# Learned estimates of DFT results for real and hypothetical materials (not simulated directly)

Task: estimate the ML-DFT (r2SCAN) result for a crystalline Ta3IrN4 gate on ZrO2 (remark: a learned potential made the glass; this method failed a lab check).
Answer: eWF 4.5 eV

Q: What does ML-DFT (r2SCAN) give for crystalline Ta3MoN4 on amorphous Al2O3 with 7 O/nm² between them (remark: a learned potential made the glass; this method failed a lab check)?
A: The eWF is 5.8 eV.

Q: What does ML-DFT (r2SCAN) give for crystalline NbTaC2 on amorphous HfO2 (remark: a learned potential made the glass; this method failed a lab check)?
A: The eWF is 4.0 eV.

Q: What does ML-DFT (r2SCAN) give for a Ta3W gate on SiO2 (remark: a learned potential made the glass; this method failed a lab check)?
A: The eWF is 4.1 eV.